# Approximate values from a learned model for real and hypothetical materials

When the interface of Zn<sub>0.75</sub>Mg<sub>0.25</sub>Se<sub>0.375</sub>Te<sub>0.625</sub> with In<sub>x</sub>Ga<sub>1−x</sub>As (x = 0.8125), pseudomorphic on InP(001) is calculated with ML-HSE06+SOC (remark: this method failed a lab check), the conduction band lineup (second layer measured from the first layer) is -1.17 eV.

We ran ML-HSE06+SOC on the interface of In<sub>0.5</sub>Ga<sub>0.5</sub>As<sub>0.9375</sub>Sb<sub>0.0625</sub> with InP, pseudomorphic on InP(001) (remark: this method failed a lab check) and found that its conduction band lineup (second layer measured from the first layer) is 0.31 eV.

When the interface of In<sub>0.6875</sub>Al<sub>0.3125</sub>As<sub>0.875</sub>P<sub>0.125</sub> with CdSe, pseudomorphic on InP(110) is calculated with ML-HSE06+SOC (remark: this method failed a lab check), the conduction band lineup (second layer measured from the first layer) is -0.37 eV.

We ran ML-HSE06+SOC on the interface of ZnSe with Al<sub>0.375</sub>Ga<sub>0.625</sub>As<sub>0.0625</sub>Sb<sub>0.9375</sub>, pseudomorphic on ZnTe(110) (remark: this method failed a lab check) and found that its conduction band lineup (second layer measured from the first layer) is 0.84 eV.

We ran ML-HSE06+SOC on the interface of Al<sub>x</sub>Ga<sub>1−x</sub>As (x = 0.8125) with Si<sub>1−x</sub>Ge<sub>x</sub> (x = 0.375), pseudomorphic on Si<sub>0.15625</sub>Ge<sub>0.84375</sub>(001) (remark: this method failed a lab check) and found that its conduction band lineup (second layer measured from the first layer) is -0.43 eV.

We ran ML-HSE06+SOC on InP/In0.25Ga0.75Sb on In0.375Ga0.625As(001) (remark: this method failed a lab check) and found that its conduction band lineup (second layer measured from the first layer) is 0.33 eV.

We ran ML-HSE06+SOC on the interface of InAs<sub>1−x</sub>P<sub>x</sub> (x = 0.75) with In<sub>0.5</sub>Al<sub>0.5</sub>As<sub>0.75</sub>Sb<sub>0.25</sub>, pseudomorphic on InP(001) (remark: this method failed a lab check) and found that its conduction band lineup (second layer measured from the first layer) is 0.41 eV.

We ran ML-HSE06+SOC on the interface of Si<sub>1−x</sub>Ge<sub>x</sub> (x = 0.59375) with Si<sub>1−x</sub>Ge<sub>x</sub> (x = 0.75), pseudomorphic on Ge(001) (remark: this method failed a lab check) and found that its conduction band lineup (second layer measured from the first layer) is 0.17 eV.

When the interface of In<sub>0.875</sub>Al<sub>0.125</sub>As<sub>0.8125</sub>Sb<sub>0.1875</sub> with In<sub>0.8125</sub>Al<sub>0.0625</sub>Ga<sub>0.125</sub>As, pseudomorphic on InP(001) is calculated with ML-HSE06+SOC (remark: this method failed a lab check), the conduction band lineup (second layer measured from the first layer) is -0.11 eV.

When the interface of In<sub>0.625</sub>Al<sub>0.125</sub>Ga<sub>0.25</sub>As<sub>0.125</sub>P<sub>0.875</sub> with InAs<sub>1−x</sub>P<sub>x</sub> (x = 0.75), pseudomorphic on In<sub>0.125</sub>Al<sub>0.875</sub>As(001) is calculated with ML-HSE06+SOC (remark: this method failed a lab check), the conduction band lineup (second layer measured from the first layer) is -0.34 eV.

We ran ML-HSE06+SOC on the interface of Si<sub>0.78125</sub>Ge<sub>0.1875</sub>Sn<sub>0.03125</sub> with Si<sub>1−x</sub>Ge<sub>x</sub> (x = 0.96875), pseudomorphic on Si(001) (remark: this method failed a lab check) and found that its conduction band lineup (second layer measured from the first layer) is 0.33 eV.

When In0.75Al0.25As0.375Sb0.625/In0.4375Al0.5625As0.3125Sb0.6875 on GaSb(001) is calculated with ML-HSE06+SOC (remark: this method failed a lab check), the conduction band lineup (second layer measured from the first layer) is 0.42 eV.

When the interface of InAs with Al<sub>0.75</sub>Ga<sub>0.25</sub>As<sub>0.625</sub>Sb<sub>0.375</sub>, pseudomorphic on GaP<sub>0.5</sub>Sb<sub>0.5</sub>(001) is calculated with ML-HSE06+SOC (remark: this method failed a lab check), the conduction band lineup (second layer measured from the first layer) is 1.04 eV.

We ran ML-HSE06+SOC on the interface of InP with Hg<sub>0.125</sub>Zn<sub>0.1875</sub>Mg<sub>0.6875</sub>Se, pseudomorphic on InP(001) (remark: this method failed a lab check) and found that its conduction band lineup (second layer measured from the first layer) is 0.30 eV.

We ran ML-HSE06+SOC on the interface of Si<sub>1−x</sub>Ge<sub>x</sub> (x = 0.90625) with GaAs<sub>1−x</sub>Sb<sub>x</sub> (x = 0.1875), pseudomorphic on GaAs(001) (remark: this method failed a lab check) and found that its conduction band lineup (second layer measured from the first layer) is -0.02 eV.

When the interface of GaAs<sub>1−x</sub>Sb<sub>x</sub> (x = 0.9375) with In<sub>x</sub>Ga<sub>1−x</sub>P (x = 0.875), pseudomorphic on Si(001) is calculated with ML-HSE06+SOC (remark: this method failed a lab check), the conduction band lineup (second layer measured from the first layer) is -0.16 eV.

We ran ML-HSE06+SOC on the interface of Zn<sub>0.3125</sub>Mg<sub>0.6875</sub>S<sub>0.625</sub>Se<sub>0.375</sub> with Al<sub>x</sub>Ga<sub>1−x</sub>As (x = 0.25), pseudomorphic on In<sub>0.6875</sub>Al<sub>0.3125</sub>P(001) (remark: this method failed a lab check) and found that its conduction band lineup (second layer measured from the first layer) is -0.26 eV.

When the interface of Si<sub>1−x</sub>Ge<sub>x</sub> (x = 0.1875) with Si, pseudomorphic on Si<sub>0.25</sub>Ge<sub>0.75</sub>(001) is calculated with ML-HSE06+SOC (remark: this method failed a lab check), the conduction band lineup (second layer measured from the first layer) is -0.14 eV.

We ran ML-HSE06+SOC on the interface of Zn<sub>x</sub>Cd<sub>1−x</sub>Se (x = 0.25) with Zn<sub>x</sub>Mg<sub>1−x</sub>Se (x = 0.375), pseudomorphic on InP(001) (remark: this method failed a lab check) and found that its conduction band lineup (second layer measured from the first layer) is 0.90 eV.

We ran ML-HSE06+SOC on the interface of GaAs with In<sub>x</sub>Al<sub>1−x</sub>Sb (x = 0.25), pseudomorphic on Ge(110) (remark: this method failed a lab check) and found that its conduction band lineup (second layer measured from the first layer) is -0.19 eV.

When GaP0.3125Sb0.6875/In0.3125Al0.6875P on GaP(001) is calculated with ML-HSE06+SOC (remark: this method failed a lab check), the conduction band lineup (second layer measured from the first layer) is -0.06 eV.

When the interface of AlP with Al<sub>0.375</sub>Ga<sub>0.625</sub>As<sub>0.75</sub>P<sub>0.25</sub>, pseudomorphic on GaP(001) is calculated with ML-HSE06+SOC (remark: this method failed a lab check), the conduction band lineup (second layer measured from the first layer) is 0.41 eV.

We ran ML-HSE06+SOC on the interface of In<sub>0.0625</sub>Al<sub>0.9375</sub>As<sub>0.6875</sub>P<sub>0.3125</sub> with In<sub>0.125</sub>Al<sub>0.875</sub>As<sub>0.6875</sub>P<sub>0.3125</sub>, pseudomorphic on GaAs(001) (remark: this method failed a lab check) and found that its conduction band lineup (second layer measured from the first layer) is 0.04 eV.

When Zn0.9375Mg0.0625S0.6875Te0.3125/In0.75Al0.25P on GaAs(001) is calculated with ML-HSE06+SOC (remark: this method failed a lab check), the conduction band lineup (second layer measured from the first layer) is -0.02 eV.